Estimates for ideal, clean interfaces

compound  theory  remark  work of separation [J/m²]
cubic Ir(111) grown on tetragonal SnO2(110)  ML-estimated r2SCAN+rVV10  this method failed a lab check: work of separation  1.74
tetragonal Ti3Ge(110) grown on monoclinic La2SiO5(100)  ML-estimated r2SCAN+rVV10  this method failed a lab check: work of separation  1.62
rhombohedral RbNdSe2(10-14) grown on cubic CsBr(110)  ML-estimated r2SCAN+rVV10  -  0.36
Immm Rb2PtS2(011) on Fm-3m SrSe(100)  ML-estimated r2SCAN+rVV10  -  0.3
cubic AlP(110) grown on cubic MgAl2O4(100)  ML-estimated r2SCAN+rVV10  -  2.87
Fm-3m Cu(110) on R-3m KNdS2(0001)  ML-estimated r2SCAN+rVV10  this method failed a lab check: work of separation  0.42
cubic Li2S(110) grown on cubic CeO2(110)  ML-estimated r2SCAN+rVV10  -  1.58
tetragonal Nb3B2(100) grown on orthorhombic Li2PdO2(011)  ML-estimated r2SCAN+rVV10  this method failed a lab check: work of separation  2.2
cubic Ti3AlN(100) grown on orthorhombic LaAsTe(100)  ML-estimated r2SCAN+rVV10  this method failed a lab check: work of separation  2.11
Ir(001)/CeO2(110) (fluorite structure)  ML-estimated r2SCAN+rVV10  this method failed a lab check: a work of adhesion's change between two substrates  2.07
tetragonal NbIr(110) grown on orthorhombic Ni3B(011)  ML-estimated r2SCAN+rVV10  -  4.84
tetragonal MnIr(110) grown on cubic PtAl(111)  ML-estimated r2SCAN+rVV10  -  3.96
Al(001) on KTaO3(110) (cubic perovskite structure)  ML-estimated r2SCAN+rVV10  this method failed a lab check: a work of adhesion's change between two substrates  1.12
P63/mmc NiAs(10-10) on Pm-3m TmAu(110)  ML-estimated r2SCAN+rVV10  -  2.64
orthorhombic PtGe2(110) grown on trigonal Ge3N4(10-10)  ML-estimated r2SCAN+rVV10  this method failed a lab check: work of separation  2.98
orthorhombic NiB(110) grown on cubic PdAs2(110)  ML-estimated r2SCAN+rVV10  -  2.15
cubic Nb3Al2C(110) grown on cubic VTc(110)  ML-estimated r2SCAN+rVV10  -  4.29
cubic Ni3Si(110) grown on cubic SmRh(111)  ML-estimated r2SCAN+rVV10  -  3.71
orthorhombic CoGe2(111) grown on cubic VIr3(100)  ML-estimated r2SCAN+rVV10  -  4.82
trigonal SiO2(10-11) grown on cubic RbCl(100)  ML-estimated r2SCAN+rVV10  -  0.85
Pnma YFeO3(100) on R3c BiAlO3(11-20)  ML-estimated r2SCAN+rVV10  -  3.09
hexagonal RhTe(10-11) grown on cubic NdCd(100)  ML-estimated r2SCAN+rVV10  -  3.4
cubic Mo(100) grown on cubic NiAl(110)  ML-estimated r2SCAN+rVV10  -  3.81
hexagonal Zn(0001) grown on cubic AgBr(100)  ML-estimated r2SCAN+rVV10  this method failed a lab check: work of separation  0.81
tetragonal Ta2Si(112) grown on hexagonal CdSe(0001)B  ML-estimated r2SCAN+rVV10  this method failed a lab check: work of separation  1.76
Pm-3n Nb3Pt(100) on Fm-3m LaN(100)  ML-estimated r2SCAN+rVV10  this method failed a lab check: work of separation  2.54
trigonal Ti3O(0001) grown on GaSe(0001) (P-6m2)  ML-estimated r2SCAN+rVV10  this method failed a lab check: work of separation  1.97
orthorhombic NbB(010) grown on monoclinic Al2O3(100)  ML-estimated r2SCAN+rVV10  this method failed a lab check: work of separation  1.09
cubic Pt(100) grown on tetragonal Cu2CdSiTe4(001)  ML-estimated r2SCAN+rVV10  this method failed a lab check: work of separation  2.3
cubic TaC(100) grown on cubic TaRuSb(100)  ML-estimated r2SCAN+rVV10  this method failed a lab check: work of separation  2.17
tetragonal Pt2Si(100) grown on orthorhombic Li3PO4(101)  ML-estimated r2SCAN+rVV10  this method failed a lab check: work of separation  0.7
Pm-3m TmTl(110) on Pm-3m TiTc(110)  ML-estimated r2SCAN+rVV10  -  2.99